Surrogate-model predictions

Within ML-estimated HSE06, the N_{O}-F_{O} complex in zinc oxide is found to have a binding energy of the complex (positive = bound) for Fermi energy at the valence band edge of -1.25 eV.

The Zn_{Si}-N_{O} complex in alpha-quartz silica (P3221) was studied in ML-HSE06, where its binding energy of the complex (positive = bound) for N_{O}^{1-} + Zn_{Si}^{2-} -> (N_{O}-Zn_{Si})^{3-} equals -1.99 eV.

Within surrogate HSE06, the Zr_{Si}-Mn_{Si} complex in sinoite (disilicon dinitride oxide) (remark: shallow levels aren't counted) is found to have a (0/1-) defect level above the top of the valence band of 2.55 eV.

Within estimated r2SCAN, migration of the silver interstitial in β-gallium oxide (charge state +2) is found to have a migration barrier of 0.24 eV.

The Na_{Be}-As_{O} complex in wurtzite beryllium oxide was studied in ML-HSE06, where its binding energy of the complex (positive = bound) for As_{O}^{1+} + Na_{Be}^{1-} -> (As_{O}-Na_{Be})^{0} equals 1.71 eV.

Within ML-predicted HSE06, Na on Zr's site next to Nb on Zr's site in monoclinic ZrO2 (P21/c) is found to have a binding energy of the complex (positive = bound) for Na_{Zr}^{3-} + Nb_{Zr}^{0} -> (Na_{Zr}-Nb_{Zr})^{3-} of 0.16 eV.

Mo migration by the vacancy mechanism in SiC (F-43m) (3C, on Si's site, paired with a vacancy of Si, charge 0) was studied in estimated r2SCAN, where its migration barrier equals 4.8 eV.

The As_{i}-Li_{Al} complex in aluminum arsenide was studied in ML-estimated HSE06 (remark: shallow levels aren't counted), where its (2-/3-) defect level above the top of the valence band equals 2.08 eV.

Within ML-estimated HSE06, the Sr_{Ga}-La_{Ga} complex in gallium phosphide (remark: shallow levels aren't counted) is found to have a (0/1-) defect level above the top of the valence band of 0.32 eV.

Diffusion of the S_{C}-V_{C} complex in diamond-cubic carbon (charge state -2) was studied in estimated HSE06, where its migration barrier equals 7.52 eV.

Within ML-estimated HSE06, K on In's site next to interstitial F in bixbyite In2O3 (Ia-3) is found to have a binding energy of the complex (positive = bound) for K_{In}^{0} + F_{i}^{0} -> (K_{In}-F_{i})^{0} of 1.12 eV.

The Ge_{La}-As_{O} complex in hexagonal lanthanum oxide was studied in estimated HSE06 (remark: shallow levels aren't counted), where its (4+/2+) defect level above the top of the valence band equals 2.1 eV.

Within ML-estimated HSE06, the Cu_{i}-Sn_{Ge} complex in germanium is found to have a binding energy of the complex (positive = bound) for neutral pair from neutral constituents of 0 eV.

Within estimated HSE06, the Si_{Sn}-Be_{Sn} complex in tetragonal rutile tin dioxide (remark: shallow levels aren't counted) is found to have a (2+/1+) defect level below the bottom of the conduction band of 2.51 eV.

Within ML-HSE06, As on O's site next to interstitial Co in monoclinic HfO2 (P21/c) is found to have a binding energy of the complex (positive = bound) for As_{O}^{0} + Co_{i}^{2+} -> (As_{O}-Co_{i})^{2+} of 0.98 eV.

Within ML-predicted HSE06, the H_{i}-S_{Ge} complex in zinc-blende SiGe (F-43m) (chemically ordered alloy) (remark: shallow levels aren't counted) is found to have a (1+/0) defect level above the top of the valence band of 1.04 eV.

C on N's site next to Si on N's site in wurtzite AlN (P63mc) was studied in ML-estimated HSE06 (remark: shallow levels aren't counted), where its (1-/2-) defect level above the top of the valence band equals 3.39 eV.

Within ML-estimated HSE06, the Co_{i}-Mg_{Al} complex in rhombohedral perovskite lanthanum aluminate is found to have a binding energy of the complex (positive = bound) for Mg_{Al}^{1-} + Co_{i}^{2+} -> (Mg_{Al}-Co_{i})^{1+} of 0.61 eV.

Within estimated HSE06, Na on W's site next to Se on W's site in 2H-WSe2 (P63/mmc) is found to have a binding energy of the complex (positive = bound) for Na_{W}^{1-} + Se_{W}^{0} -> (Na_{W}-Se_{W})^{1-} of 0.97 eV.

The Cl_{As}-Al_{Ga} complex in gallium arsenide was studied in ML-HSE06, where its binding energy of the complex (positive = bound) for neutral pair from neutral constituents equals 0.36 eV.

Within ML-predicted HSE06, Li on Al's site next to Y on Al's site in α-Al2O3 (R-3c) is found to have a binding energy of the complex (positive = bound) for Li_{Al}^{1+} + Y_{Al}^{0} -> (Li_{Al}-Y_{Al})^{1+} of 0.77 eV.

N migration by the interstitial mechanism in GaSb (F-43m) (zinc-blende, charge -2) was studied in surrogate r2SCAN, where its migration barrier equals 0.98 eV.

Within ML-estimated HSE06, the V_{O}-Ti_{Zn} complex in IGZO (P2/m) (chemically ordered alloy) is found to have a binding energy of the complex (positive = bound) for Ti_{Zn}^{2+} + V_{O}^{2+} -> (Ti_{Zn}-V_{O})^{4+} of -1.21 eV.

Within ML-r2SCAN, diffusion of the Ca_{Co}-V_{Co} complex in hcp cobalt is found to have a migration barrier of 1.36 eV.